Crystal; Functional; Remark; Formation energy [eV/atom]
41B2O3–50.7SiO2–8.2Ta2O5 glass (mol%); ML-r²SCAN+rVV10; a learned potential made the glass; -2.75